Surrogate-model predictions

dititanium oxide (01-11) (P-3m1) on top of copper germanium telluride (010) (Imm2) by ML-r2SCAN+rVV10 → separation work 1.7 J/m2